Machine-learning estimates for known or invented materials

When Ta₆Re₂W in No. 194 is calculated with ML-r²SCAN+rVV10, the estimated band gap E_g is 0.0 eV.
We ran ML-r²SCAN on BiTiF₇ in No. 4 and found that its estimated band gap E_g is 4.1 eV.
We ran ML-r²SCAN+rVV10 on La₆AsSe₃S₂ in No. 12 and found that its estimated band gap E_g is 0.0 eV.
When PAu(CN)₄ in No. 13 is calculated with ML-r²SCAN, the estimated band gap E_g is 3.4 eV.
When Rh₂HfSi in No. 63 is calculated with ML-r²SCAN, the estimated band gap E_g is 0.0 eV.
We ran ML-r²SCAN on Sr₅Al₆O₁₄ in No. 36 and found that its estimated band gap E_g is 4.5 eV.
We ran ML-r²SCAN on ZnPtO₃ in No. 161 and found that its estimated band gap E_g is 1.3 eV.
We ran ML-r²SCAN on Sr3Ag4Sn2 in C2/m and found that its estimated band gap E_g is 0.0 eV.